Estimated by a model fitted to DFT

With ML-estimated r2SCAN+rVV10, we obtain for Nb₃Al₂C(100)/cesium hexachloroplatinate (100) (remark: this method failed a lab check: work of separation) a work of separation of 0.7 J m⁻².

Calculations on scandium monotelluride (101̄3)/platinum(110) with ML-estimated r2SCAN+rVV10 yield a work of separation of 4.2 J m⁻².

With ML-estimated r2SCAN+rVV10, we obtain for Pm-3m LaCd(111) on P63mc MoN(11-20) a work of separation of 3 J m⁻².

With ML-estimated r2SCAN+rVV10, we obtain for I-42d AgGaTe2(101) on Ibam Ba2ZnAs2(010) a work of separation of 0.7 J m⁻².

With ML-estimated r2SCAN+rVV10, we obtain for strontium pyroborate (001)/yttrium scandate (100) a work of separation of 1.4 J m⁻².

Calculations on ThNi₂(101̄1)/A15 tungsten(100) with ML-estimated r2SCAN+rVV10 yield a work of separation of 4.4 J m⁻².

With ML-estimated r2SCAN+rVV10, we obtain for ZrRh₃(110)/ytterbium(111) a work of separation of 3.4 J m⁻².

With ML-estimated r2SCAN+rVV10, we obtain for cobalt monogermanide (110)/neodymium monoselenide (100) a work of separation of 2 J m⁻².